These calculated values have been blurred a little, so none is exact

At the approximate HSE level, a complex of carbon substituting for aluminum and a vacant aluminum site in alpha-Al2O3 in R-3c (remark: C_Al–v_Al(-4) may not be converged; C_Al–v_Al(-5) may not be converged) shows a (5−/4−) CTL above the VBM of 6.9 eV.